Estimates for ideal, clean interfaces

ML-r2SCAN+rVV10 predicts that P63/mmc Ti3Al(0001)/Fm-3m K2O(111) (remark: this method failed a lab check: work of separation) has a separation work of 0.61 J/m^2.
ML-r2SCAN+rVV10 gives Fd-3m NdPt2(100)/P63/mcm Ti5Si3(0001) a separation work of 3.94 J/m^2.
ML-r2SCAN+rVV10 gives I4/mmm TiAl3(112)/Cmcm CaAg(010) a separation work of 1.55 J/m^2.
ML-r2SCAN+rVV10 gives P4/mmm TaRu(101)/Aea2 Si2CN4(100) (remark: this method failed a lab check: work of separation) a separation work of 2.59 J/m^2.